Learned estimates of DFT results for possibly hypothetical materials (not simulated directly).

When ZnMg₃₁O₃₂ (#221) is calculated with ML-r²SCAN, the r2SCAN high-frequency relative permittivity is 3.03.
We ran ML-HSE06 on AuPdF₆ (#2) and found that its optical permittivity ε_opt is 3.74.
When Hf₇Mn₇GeBiO₃₂ (#122) is calculated with ML-HSE06, the optical permittivity ε_opt is 5.98.
When AuNb3(HfO4)6 (R3) is calculated with ML-r²SCAN, the optical permittivity ε_opt is 5.16.
When SnAu₂MgS₄ (#81) is calculated with ML-r²SCAN, the optical permittivity ε_opt is 5.72.
When ZnSrH₂Cl₂O₂ (#4) is calculated with ML-r²SCAN, the optical permittivity ε_opt is 2.81.
When La2MgTiO6 (P21/c) is calculated with ML-HSE06, the optical permittivity ε_opt is 4.48.
We ran ML-r²SCAN on SbAuS₃ (#57) and found that its r2SCAN high-frequency relative permittivity is 9.9.
When Ga₃In₂AsP₂S₃ (#1) is calculated with ML-r²SCAN, the r2SCAN high-frequency relative permittivity is 7.61.
We ran ML-HSE06 on Ca₄SbPO (#107) and found that its optical permittivity ε_opt is 6.86.
When SnK₂S₃ (#2) is calculated with ML-HSE06, the optical permittivity ε_opt is 3.59.
We ran ML-HSE06 on Zn4TeSe3 (P-43m) and found that its optical permittivity ε_opt is 6.44.